compound; space group; system; method; remark; result
amorphous Si41Zn7Se52; -; -; ML-r2SCAN+rVV10; a learned potential made the glass; mean coordination number ⟨r⟩ 3
Ba5Sr2Ca2Al9Sn2; #147; -; ML-DFT (r2SCAN); -; wavelength at the reflectance minimum 483 nm
LaNiRhSn; #216; -; ML-DFT (r2SCAN); -; unsigned degree of spin polarisation at E_F 6 %
NH4TbHP3O10; #2; -; ML-r2SCAN+rVV10; -; elastic tensor component C66 29 GPa
Cd5(NbO4)3Cl; P63/m; -; ML-DFT (r2SCAN); -; density 5.7 g/cm3
Th7Cr14Te4Se2; #12; neutral vacant Te site (VTe), tellurium chemical potential at its upper limit; ML-DFT (r2SCAN); -; change in net magnetic moment 0.1 μB
C6H8Cl2N4S2; P21/c; -; ML-r2SCAN+rVV10 shifted to the HSE06 gap; -; long-wavelength refractive-index anisotropy 0.3
Rb2ZnSiO4; Pmn21; -; ML-r2SCAN shifted to the HSE06 gap; -; direct absorption edge (α = 10 μm⁻¹) 6.5 eV
Fe2CuBr8; #15; -; ML-r2SCAN+U+rVV10; -; splitting between the top valence band and the next same-spin band 0.01 eV
Cd2AuGaTe4; #121; -; ML-hybrid DFT (HSE06); -; predicted direct band gap 0.9 eV
Zr2SnTe3SO13; R3m; -; ML-r2SCAN and r2SCAN+rVV10; -; frequency of the highest polar LO mode 1042 cm⁻¹
TcTiO4(0 0 1) surface; #13; from the bulk band edges; ML-hybrid DFT (HSE06); -; electron affinity (EA) 4.5 eV
Ti3Se2O12; Pbcn; -; ML-DFT (r2SCAN); -; density of states effective mass of holes 10 m_0
Ba3In2Te4; #164; -; ML-r2SCAN+rVV10 shifted to the HSE06 gap; -; direct absorption edge (α = 1 μm⁻¹) 1.8 eV
LiSc3Ru2C2O14; #4; -; ML-DFT (r2SCAN); -; elastic tensor component C12 80 GPa
Ga2Re2Sb2As3; #47; -; ML-r2SCAN+rVV10; -; 700–1350 nm absorption cross section per volume of a sphere in water in the small-particle limit 2.6 μm²/μm³